Sc (10-10)–ML MoSi2N4 interface / ML-r²SCAN+rVV10 / Wad (unrelaxed) 0.48 J/m2
BaY4Ge3Te10 (Pm) / ML-r²SCAN / mean κ_lat at 300 K with no phonon–isotope scattering (r2SCAN phonon BTE) 0.72 W m⁻¹ K⁻¹
Fe(110) on KMgF3(110) (cubic perovskite structure) / ML-r²SCAN+rVV10 with HSE06 band edges / φBn 3.24 eV
In0.5Al0.5As/Zn0.5Mg0.5Se0.625Te0.375, pseudomorphic on In0.75Ga0.25As(001) / ML-HSE06 + SOC (remark: this method failed a lab check) / barrier height for electrons going from In0.5Al0.5As to Zn0.5Mg0.5Se0.625Te0.375 0.45 eV
YCuSnS3 (P21) / ML-r²SCAN (remark: without LO-TO splitting) / maximum zone-center phonon frequency (no LO-TO splitting) 311 cm^-1
Sm2IrAu (Fm-3m) / ML-r²SCAN / electrical resistivity at 300 K 19.4 uOhm cm
Ag2GeS3 (Cmc21), Ag–Ge antisite pair, charge: 0 / ML-r²SCAN / formation energy of a close antisite pair 2.29 eV
Pt5Ga3 in contact with InAlAs2 (110) / ML-r²SCAN with HSE06 band edges (remark: this method failed a lab check) / φBn 0.56 eV
ordered AsTeI0.25Cl0.75 (R3m) / ML-r²SCAN+rVV10 / average electron effective mass 0.31 mₑ
VSb3(PO4)4 (Pm) / ML-HSE / optical permittivity ε_opt 3.39
AlFe3Bi8Pd6 (I4/mmm) / ML-r²SCAN+rVV10 / estimated Eg 0.00 eV
cubic scandium fluoride, magnesium on the scandium site (Mg(Sc)) / ML-HSE (remark: further charges may be stable) / acceptor ionization energy (0/−) 1.31 eV